Surrogate-model predictions

Formula, Theory, Remark, Work of separation [J/m²]
YSi2(001) (I4_1/amd)/Nb2GaC(0001) (P6_3/mmc) interface, surrogate r2SCAN+rVV10, -, 4.3
Cs2PtC2(11-20) (P-3m1)/SiO2(10-10) (P3_221) interface, surrogate r2SCAN+rVV10, -, 1.3
ScPt3(111) (Pm-3m)/PaIr3(100) (Pm-3m) interface, surrogate r2SCAN+rVV10, -, 4.1
TaN(10-10) (P-62m)/NaMgF3(001) (Pnma) interface, surrogate r2SCAN+rVV10, this method failed a lab check: work of separation, 1.5